Machine-learning estimates, not calculations

At the surrogate HSE06 level, the Cd_Zn-Te_O pair in crystalline InGaZnO4, with Ga and Zn ordered in rows (remark: shallow levels aren't counted) shows a CBM-referenced depth of ε(+4/+2) of 2.58 eV.
At the ML-predicted HSE06 level, a nearest-neighbor pair of manganese in place of one silicon atom and a F_C substitution in 4H-SiC (remark: shallow levels aren't counted) shows a charge transition level (+2/0) below the conduction band minimum of 1.63 eV.
According to estimated HSE06, C on the Hf sublattice paired with Ta substituting for Hf at nearest-neighbour distance in m-HfO2 (remark: shallow levels aren't counted) has a charge transition level (+2/+1) below the conduction band minimum of 5.15 eV.
At the surrogate HSE06 level, As replacing a N atom next to a Be interstitial in wurtzite AlN (P63mc) (remark: shallow levels aren't counted) shows a +4/+2 level below the conduction band minimum of 5.49 eV.
According to surrogate HSE06, interstitial H next to interstitial Mn in wurtzite GaN (remark: shallow levels aren't counted) has a CBM-referenced depth of ε(+3/+2) of 2.44 eV.
According to ML-estimated HSE06, a complex of one F atom in an interstitial position and Sr at a site normally held by Hf at nearest-neighbour separation in HfZrO4 (Pc) (an ordered alloy) (remark: shallow levels aren't counted) has a transition level below conduction band (0/-1) of 4.63 eV.
According to surrogate HSE, a Fe interstitial adjacent to a vanadium interstitial in alpha-quartz SiO2 (P3_221) (remark: shallow levels aren't counted) has a transition level below conduction band (+4/+3) of 7.41 eV.
According to ML-estimated HSE06, Zn occupying one Ge site and Na substituting for Ge on neighbouring sites in α-Ge (remark: shallow levels aren't counted) has a transition level below conduction band (0/-1) of 0.54 eV.
At the ML-estimated HSE06 level, a Ni atom at an interstitial site beside In substituting for Zn in wurtzite ZnO (remark: shallow levels aren't counted) shows a transition level below conduction band (+2/+1) of 0.88 eV.